Machine-learning estimates, not calculations

Within surrogate r2SCAN+rVV10, Im-3m V(110) on a Pnma HfSi(110) substrate is found to have an interface separation energy of 3.7 J/m^2.
a Ce(001)/Ti-terminated Ti2SC(0001) (211 MAX structure) stack was studied in surrogate r2SCAN+rVV10 (remark: this method has passed no lab check, and failed one on pairs that react), where its work of interfacial separation per unit area equals 2.8 J/m^2.
P6_3/mmc Nb4AlC3(0001) on a Fd-3m SrPd2(100) substrate was studied in surrogate r2SCAN+rVV10, where its interface separation energy equals 3.2 J/m^2.
Within surrogate r2SCAN+rVV10, P4/mmm FePd(101) on a P-3m1 BaMg2Bi2(0001) substrate (remark: this method failed a lab check: work of separation) is found to have an interface separation energy of 1.6 J/m^2.